These calculated values have been blurred a little, so none is exact

* monoclinic HfO2, F on the O site next to Sc replacing a Hf atom: approximate HSE06 complex binding energy, F_O(+1) + Sc_Hf(-1) → F_O–Sc_Hf(0) 0.61 eV
* baddeleyite (ZrO2), Hf on Zr's site next to interstitial O: approximate HSE06 charge-neutral pair binding energy -0.41 eV
* Si-I, carbon on the silicon site next to carbon at a silicon site: approximate HSE06 binding energy, neutral complex from neutral partners -1.46 eV
* wurtzite GaN, As_N-Mn_Ga pair: approximate HSE06 binding energy (positive if they attract) (As_N(0) + Mn_Ga(+2) → As_N–Mn_Ga(+2)) 1.38 eV